# Output of a DFT surrogate (not calculations)

ML-r²SCAN run on Au5IrSb2Zn6 (Pm, monoclinic), (010) surface finished: E_vac − E_F = 4.62 eV
ML-r²SCAN run on Th5AsS4 (Immm), (103) surface finished: E_vac − E_F = 2.50 eV
ML-r2SCAN+rVV10 run on Ga2IrSr (Cmcm, orthorhombic), (112) surface finished: E_vac − E_F = 3.57 eV
ML-r²SCAN run on NbRhTa2 (Fm-3m, cubic), (110) surface finished: E_vac − E_F = 4.54 eV
ML-r²SCAN run on Ca4HfPd5 (P4/mmm, tetragonal), (110) surface finished: E_vac − E_F = 3.09 eV
ML-r2SCAN+rVV10 run on Hf2RuRh (Fm-3m), (111) surface finished: E_vac − E_F = 3.74 eV
ML-r²SCAN run on CaSn2 (P6/mmm), (0001) surface finished: E_vac − E_F = 3.54 eV
ML-r²SCAN run on Gd3Si2Sn3 (P63/mcm, hexagonal), (0001) surface finished: E_vac − E_F = 3.87 eV